Mg(0001) on a ScPd3(111) substrate by ML-r2SCAN+rVV10 => contact potential difference (CPD) -0.67 eV
Fm-3m Th(100) on Pm-3m CuAu3(100), fit 2 by ML-r2SCAN+rVV10 => contact potential difference (CPD) -1.52 eV
Na(110) on a LaZn5(0001) substrate by ML-r2SCAN+rVV10 => contact potential difference (CPD) -1.85 eV
YGa2(0001) on an AlB2(0001) substrate by ML-r2SCAN+rVV10 => contact potential difference (CPD) -2.36 eV
Ca(111) on a hexagonal Co(0001) substrate by ML-r2SCAN+rVV10 => contact potential difference (CPD) -1.92 eV
P4/mmm MnGa(001) on Fm-3m YSe(100) by ML-r2SCAN+rVV10 => contact potential difference (CPD) 1.53 eV
CoGa(110) on a Mo2C(101) substrate by ML-r2SCAN+rVV10 => contact potential difference (CPD) 0.88 eV
P4/mmm TiAlN2(001) [rock salt (100)] on Pm-3m TaIr3(110) by ML-r2SCAN+rVV10 => contact potential difference (CPD) -2.95 eV